compound, symmetry, theory, absolute DOS spin polarization at EF [%]
Cr2Fe12Pd2O3, P-3m1, ML-r2SCAN meta-GGA, 53.3